Estimates, from a fitted model

# ML-estimated bulk modulus B [GPa]; ML-estimated thermal conductivity [W/mK]; ML-estimated Debye characteristic temperature [K]; ML-estimated melting point T_m [K]
In5Se7 | 30.1, 1.26, 177, 1100
Sr3W2I3F15 | 31.5, 0.89, 197, 770
Au0.95Ni0.05 (Fm-3m) | 174, 157, 168, 1200
Ca3TeS6 | 41.3, 1.52, 281, 1200
CsRu(GeF3)2 | 25.2, 1.15, 205, 750
Ho0.9La0.1 | 40.0, 8.3, 176, 1500
TbSbO4 | 158, 4.97, 422, 2000
Tl3Fe2Se4 | 27.4, 0.97, 142, 930